To the reader: each result here is what a machine-learned model estimates the named functional would give, not a calculation or measurement. Some random noise has been added.

For the Ti_Si-Ni_Si complex in silicon, ML-DFT-HSE06 gives the binding energy (positive if they attract) (between neutral defects) as about 1.3 eV.
According to ML-DFT-HSE06, the binding energy (positive if they attract) (between neutral defects) for scandium replacing germanium neighboring magnesium replacing germanium in zinc-blende Si0.5Ge0.5 (ordered alloy phase) equals 0.8 eV.
ML-DFT-HSE06 total binding energy (energy released on assembling the neutral cluster from isolated neutral defects) for a single Zn3NV defect in diamond cubic Si (Fd-3m): 7.26 eV.
The E_b (> 0 is attractive) for neutral defects that ML-DFT-HSE06 assigns to the Bi-Fe pair (Bi_Si–Fe_Ge) in zinc blende SiGe (#216, ordered alloy phase) is 1.6 eV.
For Zr_i-Li_i in zinc blende SiGe (alloy in an ordered configuration), the ML-DFT-HSE06 E_b for neutral defects (> 0 is attractive) is about 0.70 eV.
Entry for zinc at an interstitial site attached to a monovacancy with one As substituted in its first shell in diamond-cubic Ge (#227): ML-DFT-HSE06 trap binding energy (last interstitial only, all species neutral, positive if trapped) = 4.39 eV.
ML-DFT-HSE06 puts the complex binding energy (energy released on pairing) for neutral pair from neutral constituents for the Sc_Si–Cu_Si complex in silicon at 1.9 eV.
At the ML-DFT-HSE06 level, the binding energy (positive if they attract) (between neutral defects) for the complex formed by the Ti interstitial and the H interstitial in diamond cubic silicon (Fd-3m, #227) is 2.0 eV.
For reference, the ML-DFT-HSE06 binding energy (energy cost of separating the pair) for neutral defects for a ruthenium–beryllium defect pair (RuSi–BeSi) in zinc-blende SiGe (ordered alloy) is 0.2 eV.
The ML-DFT-HSE06 result for the association energy (neutral pair from neutral constituents, isolated defects minus complex) of Si-site Pd complexed with Si-site W in zinc-blende SiGe (ordered alloy) is 0.58 eV.
Evaluating the interstitial trapping energy for germanium (Ge) containing a single zirconium interstitial attached to a dopant-vacancy complex of composition S2V (remark: all defects neutral) with ML-DFT-HSE06 gives 3.3 eV.
Entry for a single GaAsV defect in diamond-cubic Ge (Fd-3m): ML-DFT-HSE06 cluster binding energy (isolated neutral vacancy and dopants minus the neutral cluster) = about 2.2 eV.
Next is B on Ge's site next to Zr on Ge's site in zinc-blende SiGe (F-43m, an ordered alloy), where ML-DFT-HSE06 puts the binding energy (positive if they attract) (between neutral defects) at 0.1 eV.
The association energy (isolated defects minus complex) for neutral pair from neutral constituents obtained with ML-DFT-HSE06 for Si-site P next to Ge-site Zr in zinc-blende Si₀.₅Ge₀.₅ (modeled as an ordered alloy) is 1.7 eV.
